According to ML-r²SCAN, Dy$_3$Lu$_2$In$_5$Ni$_5$ (P$\bar{6}$2m) has a bulk elastic modulus of 92 GPa.
At the ML model of a learned potential level, amorphous Se46Ti44La10 oxide shows a density of 4.21 g/cm3.
At the ML-r²SCAN level, Ti11Zn2Cu2Pd10Au (P4/mmm) shows a bare plasma frequency ω$_{pl}$ of 3.57 eV.
According to ML-r²SCAN with HSE06 band edges, Si on Ga's site in Ga27As26N (P1) (remark: further charges may be stable) has a (0/+) thermodynamic transition level above the valence band edge of 1.07 eV.
According to ML-r²SCAN, Ti3Lu on amorphous HfO2 with 4.5 O/nm² between them (remark: a learned potential made the glass) has a work per unit area to separate the interface without relaxation of 3.93 J/m^2.
According to ML-RPBE, the (11$\bar{1}$) surface of Co$_3$TeO$_6$ (C2/c) has a DFT-RPBE adsorption energy E$_{ads}$ of H of -0.48 eV.
At the ML-r²SCAN+rVV10 with HSE06 band edges level, the Sn (101)/single-layer BiOBr contact (remark: this method failed a lab check) shows a Φ$_{Bn}$ of -0.35 eV.
At the ML-r²SCAN+rVV10 level, amorphous B45C37H18 at 2.448 g/cm³ (remark: a learned potential made the glass) shows a formation energy per atom (E$_{form}$) of 0.32 eV/atom.
According to an ML model of a dielectric-dependent hybrid + SOC, the interface of Ba$_{0.5}$Pb$_{0.5}$Hf$_{0.5}$Ti$_{0.5}$O$_3$ with PbHfO$_3$ (substrate: Ba$_{0.5}$Pb$_{0.5}$Hf$_{0.5}$Ti$_{0.5}$O$_3$(001)) (remark: this method failed a lab check) has a conduction band step from Ba$_{0.5}$Pb$_{0.5}$Hf$_{0.5}$Ti$_{0.5}$O$_3$ to PbHfO$_3$ of 0.12 eV.
According to ML-r²SCAN+rVV10, Na$_3$ScBi$_2$Te$_3$Se$_3$ (P$\bar{1}$) has a heat of formation of -1.01 eV/atom.
At the ML-r²SCAN level, the In_Mg–Mg_In double antisite in MgIn$_{12}$FeCo$_2$Sn$_2$ (Pmma) (charge: 0) shows a formation energy of a pair of neighbouring anti-site defects of 0.26 eV.
At the ML-r²SCAN level, Ca$_2$MgPt$_7$P$_3$ (I$\bar{4}$m2) shows a bare plasma frequency ω$_{pl}$ of 2.63 eV.
At the ML-r²SCAN+rVV10, without spin-orbit coupling, averaged at 300 K level, Sr$_4$P$_2$Se (I$\bar{4}$2d) shows an average effective mass of holes of 0.87 m₀.
At the ML-r²SCAN+rVV10 level, orthorhombic MoO$_3$ (100) covered by rock-salt LaBi (100) (remark: this method failed a lab check) shows a work of interfacial separation of 1.10 J/m^2.
At the ML-HSE06 level, the (02$\bar{2}$1) surface of AgBi$_2$SbS$_6$ (R3) (from the bulk band edges) shows an ionization potential (IP) of 5.94 eV.
At the ML-r²SCAN with HSE06 band edges level, Al at the Si position (Al$_{\mathrm{Si}}$) in Cu$_2$SiSe$_3$ (Cc) (remark: further charges may be stable) shows a (-/0) thermodynamic transition level above the valence band edge of 0.04 eV.
At the ML-r²SCAN level, Sc$_4$Rh$_3$Te (P4/mmm) shows a rigidity modulus of 37.3 GPa.
At the ML-r²SCAN+rVV10 level, ZnSiAs$_2$ (P$\bar{6}$2m) (remark: without LO-TO splitting) shows a highest-frequency Γ mode without LO–TO splitting of 434 cm-1.
At the ML-r²SCAN level, the (01$\bar{1}$2) surface of Pt$_{15}$Sc$_{16}$RhO$_{56}$ (R$\bar{3}$m) shows an ionization potential (IP) of 5.53 eV.
According to ML-r²SCAN, the (11$\bar{2}$1) surface of La$_3$Pd$_2$In$_3$ (P$\bar{6}$2m) has a surface energy γ of 0.89 J/m^2.
At the ML-r²SCAN level, CsB$_4$O$_6$ (R$\bar{3}$) shows a rigidity modulus of 21.3 GPa.
According to ML-HSE06, the (201) surface of Tl$_2$PdCl$_4$ (P4/mmm) (from the bulk band edges) has an ionization potential (IP) of 6.54 eV.
According to ML-r²SCAN+rVV10, tetragonal ZrSiSe (001) covered by orthorhombic As$_2$O$_5$ (101) (remark: this method failed a lab check) has a work of interfacial separation of 0.49 J/m^2.
According to ML-r²SCANh, BaMgSn$_2$Se$_6$ (C2/m) has an estimated E$_g$ of 1.82 eV.